These calculated values have been blurred a little, so none is exact.

Q: What is the approximate HSE06 binding energy of the complex (energy released on pairing) for neutral pair from neutral constituents for an O vacancy adjacent to Ga replacing Ti in rutile TiO₂ (remark: sensitive to the host's soft mode)? A: 2.8 eV.
[approximate HSE06] The metastable (0/-1) CTL below the CBM for an O interstitial adjacent to a H interstitial defect in ordered Hf₀.₅Zr₀.₅O₂ (Pc, No. 7, an ordered alloy) is 3.90 eV.
We report the approximate HSE06 E_seg (relative to bulk InP) for N in place of As or P at the interface of In0.5Ga0.5As on InP(001) (1.43×10¹⁴ per cm²) as about 0.0 eV.
Here the bulk-to-site segregation energy for P for Ge in the film (site 1, with 4 Ti and 2 Ge as neighbours) at a contact of amorphous Ti0.50(Si,Ge)0.50 on Si0.5Ge0.5, sample 24 is given by approximate r²SCAN (VASP, relaxed) as -1.5 eV.
Based on approximate r²SCAN with HSE06 band edges, the electron barrier height for the HfNi₂Ga/AlN(0001) metal-semiconductor junction (remark: this method failed its lab check) is estimated at 2.35 eV.
The entry for vacancy-assisted diffusion of substitutional Co on Ti sites in C54 TiSi₂ (Fddd, No. 70) (remark: The search reached its limit of time before it had tried every likely hop, so a lower path is likelier than usual) records the approximate r2SCAN energy barrier for migration along [1 1̄ 0] as about 3.71 eV.
Density functional theory with approximate r2SCAN puts the E_seg (relative to bulk Si₀.₇₅Ge₀.₂₅) for the Si₀.₇₅Ge₀.₂₅/Si(110) heterojunction with Ga on an interfacial Ge or Si site (0.6×10¹⁴ per cm²) (remark: the alloy is an ordered stand-in) at 0.0 eV.
If you need the impurity energy difference (In₀.₅Ga₀.₅P bulk minus GaAs bulk) for O replacing As or P at the interface of In₀.₅Ga₀.₅P grown on GaAs(001) (1.56×10¹⁴ per cm²), approximate r2SCAN gives about -0.6 eV.
According to approximate r2SCAN, the lowest energy found relative to the nearest-neighbour configuration for defects 3.43 Å apart in charge state +2 for an O vacancy adjacent to Ga replacing Al in α-Al₂O₃ equals about 0.2 eV.
We report the approximate r2SCAN impurity energy difference (Al₀.₂₅Ga₀.₇₅N bulk minus GaN bulk) for Zn replacing Al or Ga at the interface of Al₀.₂₅Ga₀.₇₅N grown on GaN(0001) (2.85×10¹⁴ per cm²) as -0.01 eV.
Applied to a substitutional P impurity (Ge or Si site) at the Ge-on-Si(110) interface (0.8×10¹⁴ per cm²), approximate r2SCAN gives the segregation energy from bulk Si as 0.09 eV.
For the 2D migration barrier in the (0 0 1) plane for vacancy-assisted diffusion of substitutional Cd on Be sites in wurtzite BeO (P6₃mc, No. 186, doubly negative), the approximate r2SCAN value is 1.6 eV.
For Ge migration by the vacancy mechanism in La2O3 (P-3m1, hexagonal, on La's site, paired with a vacancy of La, charge -2) (remark: The lowest form's or the saddle's largest moves, in the smaller cell and then in HSE06, add up to over 0.8 Å, so HSE06's value is less sure), the upper limit of the migration energy for three-dimensional diffusion at the approximate r2SCAN level of theory is 3.0 eV.
In approximate r2SCAN, the ΔG_seg at grain boundaries associated with Pd in Pt at 650 K is about -0.22 eV.
Property: E_m in the (0 1 0) plane (upper bound); system: Pd interstitial migration in ordered ferroelectric Hf₀.₅Zr₀.₅O₂ (Pc, No. 7, net charge 0); approximate r2SCAN value: about 1.0 eV.
